{"formula": "Re3O", "sg": "P-6m2", "xc": "ML-PBEsol+SOC", "room-temperature resistivity [μΩ-cm]": 17.8}
{"formula": "orthorhombic Pd2Ba6P", "sg": "No. 58", "xc": "ML-r²SCAN", "room-temperature resistivity [μΩ-cm]": 108}
{"formula": "tetragonal ZnNp2", "sg": "No. 139", "xc": "ML-PBEsol", "room-temperature resistivity [μΩ-cm]": 57}
{"formula": "Sr2Al2Ag15", "sg": "R-3m", "xc": "ML-r²SCAN", "room-temperature resistivity [μΩ-cm]": 13.9}
{"formula": "monoclinic SnSc4Ge7", "sg": "No. 11", "xc": "ML-r²SCAN", "room-temperature resistivity [μΩ-cm]": 42.8}
{"formula": "Cs2Ti2GaSb2P", "sg": "Pmma", "xc": "ML-r²SCAN", "room-temperature resistivity [μΩ-cm]": 81}
{"formula": "orthorhombic Sn2Au", "sg": "No. 61", "xc": "ML-r²SCAN", "room-temperature resistivity [μΩ-cm]": 35.8}
{"formula": "CaNiGe3", "sg": "I4mm", "xc": "ML-PBEsol+SOC", "room-temperature resistivity [μΩ-cm]": 21.2}
{"formula": "cubic CuRh2Ge", "sg": "No. 225", "xc": "ML-PBEsol+SOC", "room-temperature resistivity [μΩ-cm]": 5.4}
{"formula": "Mg5Nb2B5W3", "sg": "P-6m2", "xc": "ML-PBEsol+SOC", "room-temperature resistivity [μΩ-cm]": 22.4}
{"formula": "trigonal Cu2CaLiSb2", "sg": "No. 164", "xc": "ML-r²SCAN", "room-temperature resistivity [μΩ-cm]": 24.1}
{"formula": "rhombohedral SnTi2As3", "sg": "No. 166", "xc": "ML-PBEsol", "room-temperature resistivity [μΩ-cm]": 42.4}